Estimated by a model fitted to DFT

interface between Ti (0001) and Al-terminated AlB2 (0001) by surrogate r2SCAN+rVV10 (remark: this method has passed no lab check, and failed one on pairs that react) => separation work 4.19 J m⁻²
Im-3m Nb (110)/Cmm2 V2MoO8 (010) by surrogate r2SCAN+rVV10 (remark: this method failed a lab check: work of separation) => ideal work of separation (W_sep) 3.95 J m⁻²
P6/mmm ThNi2 (10-10)/Pm-3m Pd3Sn (111) by surrogate r2SCAN+rVV10 => ideal work of separation (W_sep) 3.19 J m⁻²
Fd-3m Lu2Ti2O7(110) on F-43m TiNiSn(110) by surrogate r2SCAN+rVV10 => ideal work of separation (W_sep) 1.39 J m⁻²
Pm-3m FeNi3 (110)/Ama2 Sr2SnS4 (100) by surrogate r2SCAN+rVV10 (remark: this method failed a lab check: work of separation) => ideal work of separation (W_sep) 1.52 J m⁻²
Fm-3m ZrN(100) on Pm-3n Nb3Pt(100) by surrogate r2SCAN+rVV10 => ideal work of separation (W_sep) 3.11 J m⁻²
Cmcm Hf3AlN (001)/P4/mmm TiAl (101) by surrogate r2SCAN+rVV10 => ideal work of separation (W_sep) 3.22 J m⁻²
Pmmn Cu3Ge(001) on R-3m RbTbS2(10-11) by surrogate r2SCAN+rVV10 (remark: this method failed a lab check: work of separation) => ideal work of separation (W_sep) 0.63 J m⁻²
P6/mmm YSi2 (11-20)/Pm-3m LaPb3 (111) by surrogate r2SCAN+rVV10 => ideal work of separation (W_sep) 1.24 J m⁻²
I41/a CaMoO4 (101)/P63/mmc LiO (0001) by surrogate r2SCAN+rVV10 => ideal work of separation (W_sep) 1.21 J m⁻²
R3m Ga3PO7 (11-20)/Fm-3m KBr (100) by surrogate r2SCAN+rVV10 => ideal work of separation (W_sep) 1.13 J m⁻²
C2/c YNbO4(010) on Pnma GaO2H(100) by surrogate r2SCAN+rVV10 => ideal work of separation (W_sep) 0.44 J m⁻²
P63/mcm Hf5Ge3 (10-11)/Pm-3m TiTc (111) by surrogate r2SCAN+rVV10 => ideal work of separation (W_sep) 4.35 J m⁻²
Cmcm ScGe (111)/P42/mnm MgF2 (110) by surrogate r2SCAN+rVV10 (remark: this method failed a lab check: work of separation) => ideal work of separation (W_sep) 0.59 J m⁻²
Ga(010) on LaGaO3(100) (orthorhombic perovskite structure) by surrogate r2SCAN+rVV10 (remark: this method failed a lab check: a work of adhesion's change between two substrates) => separation work 1.24 J m⁻²
Pm-3m ThRh3(111) on Fm-3m PbS(100) by surrogate r2SCAN+rVV10 (remark: this method failed a lab check: work of separation) => ideal work of separation (W_sep) 2.13 J m⁻²
I4/mmm MoSi2 (101)/Pbam Y4C5 (100) by surrogate r2SCAN+rVV10 => ideal work of separation (W_sep) 2.06 J m⁻²
P6/mmm NbAu2 (10-10)/F-43m BP (100) by surrogate r2SCAN+rVV10 (remark: this method failed a lab check: work of separation) => ideal work of separation (W_sep) 4.38 J m⁻²
P63/mmc WB2 (0001)/Fm-3m ZrO2 (111) by surrogate r2SCAN+rVV10 (remark: this method failed a lab check: work of separation) => ideal work of separation (W_sep) 2.11 J m⁻²
Pnma Pd3B (010)/Cmcm Hf3AlN (001) by surrogate r2SCAN+rVV10 => ideal work of separation (W_sep) 3.93 J m⁻²
Fdd2 Ba3P4 (010)/R-3 CaSnO3 (10-14) by surrogate r2SCAN+rVV10 => ideal work of separation (W_sep) 0.83 J m⁻²
I4/mmm Cs2HgO2 (001)/Pnnm OsP2 (101) by surrogate r2SCAN+rVV10 => ideal work of separation (W_sep) 0.63 J m⁻²
Ag(001) on SrMoO4(112) (scheelite structure) by surrogate r2SCAN+rVV10 (remark: this method failed a lab check: a work of adhesion's change between two substrates) => separation work 0.62 J m⁻²
P6/mmm SrAg5(0001) on P-62m Pd2Si(11-21) by surrogate r2SCAN+rVV10 => ideal work of separation (W_sep) 2.37 J m⁻²
Cmcm ScSi (010)/I-42d CuInS2 (110) by surrogate r2SCAN+rVV10 (remark: this method failed a lab check: work of separation) => ideal work of separation (W_sep) 1.7 J m⁻²
Pm-3m TiRe (100)/I4/m Nb4N5 (100) by surrogate r2SCAN+rVV10 => ideal work of separation (W_sep) 4.05 J m⁻²
Pm-3m TbZn(100) on Pm-3m Ni3Si(110) by surrogate r2SCAN+rVV10 => ideal work of separation (W_sep) 4.15 J m⁻²
P-3m1 PtSe2 (0001)/Im-3m W (111) by surrogate r2SCAN+rVV10 => ideal work of separation (W_sep) 2.17 J m⁻²
Cmcm Pd3S (111)/P63/mmc WB2 (0001) by surrogate r2SCAN+rVV10 => ideal work of separation (W_sep) 4.37 J m⁻²
Pm-3m PrHg(110) on Pm-3m MgAu(111) by surrogate r2SCAN+rVV10 => ideal work of separation (W_sep) 1.94 J m⁻²
interface between Mo (110) and NiSi2 (111) by surrogate r2SCAN+rVV10 (remark: this method has passed no lab check, and failed one on pairs that react) => separation work 3.87 J m⁻²
P-31m SrSb2O6 (10-11)/Fm-3m HfO2 (110) by surrogate r2SCAN+rVV10 => ideal work of separation (W_sep) 2.01 J m⁻²